{"formula": "Al3Sc(111) on GeO2(100) (rutile structure)", "xc": "ML-r²SCAN+rVV10 with HSE06 band edges", "electron barrier [eV]": -0.1}
{"formula": "film of Ni(111) on Sc2Si2O7(110)", "xc": "ML-r²SCAN+rVV10 with HSE06 band edges", "electron barrier [eV]": 2.1}
{"formula": "CuZn(110) on MgTiO3(0001) (ilmenite structure)", "xc": "ML-r²SCAN+rVV10 with HSE06 band edges", "electron barrier [eV]": 2.0}
{"formula": "film of Re(0001) on zinc blende-structured SiC(110)", "xc": "ML-r²SCAN+rVV10 with HSE06 band edges", "electron barrier [eV]": 0.6}
{"formula": "film of Ga(010) on TeO2(100)", "xc": "ML-r²SCAN+rVV10 with HSE06 band edges", "electron barrier [eV]": 1.7}
{"formula": "film of Au(111) on Mg-terminated KMgF3(001)", "xc": "ML-r²SCAN+rVV10 with HSE06 band edges", "electron barrier [eV]": 5.5}
{"formula": "film of Mo(110) on TeO2(100)", "xc": "ML-r²SCAN+rVV10 with HSE06 band edges", "electron barrier [eV]": 2.0}
{"formula": "film of TiN(001) on Ti-terminated CaTiO3(010)", "xc": "ML-r²SCAN+rVV10 with HSE06 band edges", "electron barrier [eV]": 0.2}
{"formula": "film of Hf(0001) on NaTaO3(120)", "xc": "ML-r²SCAN+rVV10 with HSE06 band edges", "electron barrier [eV]": -0.1}
{"formula": "Pd(001) on ThO2(111) (fluorite structure)", "xc": "ML-r²SCAN+rVV10 with HSE06 band edges", "electron barrier [eV]": 3.1}
{"formula": "CuPd(110) on SrF2(111) (fluorite structure)", "xc": "ML-r²SCAN+rVV10 with HSE06 band edges", "electron barrier [eV]": 3.9}
{"formula": "film of Ag(001) on CuAlO2(01−12)", "xc": "ML-r²SCAN+rVV10 with HSE06 band edges", "electron barrier [eV]": 1.4}